Estimated by a model fitted to DFT

{"formula": "wurtzite zinc monoxide", "case": "complex formed by copper incorporated on the zinc sublattice and copper in an interstitial position (Cu_Zn–Cu_i)", "xc": "ML-estimated hybrid DFT (HSE06)", "remark": "shallow levels aren't counted", "charge-state transition level (+2/+1) referenced to the VBM [eV]": 0.96}
{"formula": "ferroelectric orthorhombic hafnium(IV) oxide", "case": "complex formed by lutetium incorporated on the hafnium sublattice and an oxygen vacancy defect (Lu_Hf–Vac_O)", "xc": "ML-hybrid DFT (HSE06)", "remark": "shallow levels aren't counted", "acceptor ionization energy (0/-1) [eV]": 4.37}
{"formula": "α-quartz SiO2", "sg": "P3221", "case": "interstitial O next to interstitial vanadium (V, which isn't a vacancy)", "xc": "surrogate hybrid DFT (HSE06)", "remark": "shallow levels aren't counted", "acceptor ionization energy (0/-1) [eV]": 4.6}
{"formula": "corundum (aluminum(III) oxide)", "case": "complex formed by carbon incorporated on the oxygen sublattice and chromium in an interstitial position (C_O–Cr_i)", "xc": "ML-estimated hybrid DFT (HSE06)", "remark": "shallow levels aren't counted", "charge-state transition level (+8/+6) referenced to the VBM [eV]": 0.58}
{"formula": "ceria (ceric oxide)", "sg": "Fm-3m", "case": "complex formed by copper in an interstitial position and iron in an interstitial position (Cu_i–Fe_i)", "xc": "ML-estimated hybrid DFT (HSE06)", "remark": "shallow levels aren't counted", "charge-state transition level (+6/+5) referenced to the VBM [eV]": 0.54}
{"formula": "monoclinic zirconium(IV) oxide", "case": "complex formed by arsenic incorporated on the oxygen sublattice and phosphorus incorporated on the zirconium sublattice (As_O–P_Zr)", "xc": "surrogate hybrid DFT (HSE06)", "remark": "shallow levels aren't counted", "charge-state transition level (+6/+4) referenced to the VBM [eV]": 1.58}
{"formula": "tetragonal hafnium(IV) silicate", "sg": "I41/amd", "case": "complex formed by aluminum incorporated on the hafnium sublattice and carbon incorporated on the silicon sublattice (Al_Hf–C_Si)", "xc": "surrogate hybrid DFT (HSE06)", "remark": "shallow levels aren't counted", "acceptor ionization energy (0/-1) [eV]": 1.57}
{"formula": "wurtzite gallium mononitride", "case": "complex formed by magnesium incorporated on the gallium sublattice and a nitrogen vacancy defect (Mg_Ga–Vac_N)", "xc": "surrogate hybrid DFT (HSE06)", "remark": "shallow levels aren't counted", "charge-state transition level (+2/0) referenced to the VBM [eV]": 0.77}